Task: estimate the ML-r²SCAN result for Na3CdAlSi2O8 (P21212).
Answer: maximum harvesting FOM (e31,f)²/(ε_0ε_r) 0.52 GPa

Task: estimate the ML-r2SCAN+rVV10 and r2SCAN result for Y₃AsS₆ (Cmc2₁).
Answer: maximum harvesting FOM (e31,f)²/(ε_0ε_r) 0.92 GPa

Task: estimate the ML-r2SCAN+rVV10 and r2SCAN result for Cu2MgGeO4 (I-42m).
Answer: maximum harvesting FOM (e31,f)²/(ε_0ε_r) 7.12 GPa

Q: What does ML-r2SCAN+U and PBEsol+U give for La5Sb4O16 (P1)?
A: The maximum harvesting FOM (e31,f)²/(ε_0ε_r) is 3.99 GPa.

Q: What does ML-r2SCAN+rVV10 and r2SCAN give for NbZn2InAg4Te8 (P1)?
A: The maximum harvesting FOM (e31,f)²/(ε_0ε_r) is 0.24 GPa.

Task: estimate the ML-r2SCAN+rVV10 and r2SCAN result for Ag₆TaVS₈ (P4̄m2).
Answer: maximum harvesting FOM (e31,f)²/(ε_0ε_r) 0.05 GPa

Q: What does ML-r2SCAN and PBEsol+U give for Ca₂MnZrS₅ (Cmc2₁)?
A: The maximum harvesting FOM (e31,f)²/(ε_0ε_r) is 1.87 GPa.

Task: estimate the ML-r²SCAN result for BeAl₄As₄S (R3m).
Answer: maximum harvesting FOM (e31,f)²/(ε_0ε_r) 0.08 GPa

Q: What does ML-r2SCAN+rVV10 and r2SCAN give for MnZnGa₄S₇O (P3)?
A: The maximum harvesting FOM (e31,f)²/(ε_0ε_r) is 0.69 GPa.

Task: estimate the ML-r²SCAN result for Cu2Ga2Se3S (C2).
Answer: maximum harvesting FOM (e31,f)²/(ε_0ε_r) 0.00 GPa

Task: estimate the ML-r2SCAN+rVV10 and r2SCAN result for Cu2GaInTe4 (I-4).
Answer: maximum harvesting FOM (e31,f)²/(ε_0ε_r) 0.05 GPa

Task: estimate the ML-r²SCAN result for GaIn₂N₃ (Cm).
Answer: maximum harvesting FOM (e31,f)²/(ε_0ε_r) 6.24 GPa